Rough figures, taken from calculations and perturbed at random.

If you need the upper-bound estimate of the three-dimensional migration energy barrier for Ga migration by the interstitial mechanism in SiC (P63mc, 4H, charge +1), approximate r²SCAN gives about 2.80 eV.
For interstitial fluorine complexed with oxygen replacing carbon in 4H-silicon carbide, we find the approximate HSE06 pair binding energy (neutral defects, positive means attraction) to be 5.26 eV.
Next is an aluminum monovacancy complexed with carbon replacing nitrogen in wurtzite aluminum nitride (remark: C_N–v_Al can rearrange into a lower defect), where approximate HSE06 puts the (2−/3−) thermodynamic transition level above the valence band edge at 3.43 eV.
We consider Sb in the Co matrix (T = 650 K), for which the approximate r²SCAN Gibbs free energy of grain boundary segregation is -0.87 eV.
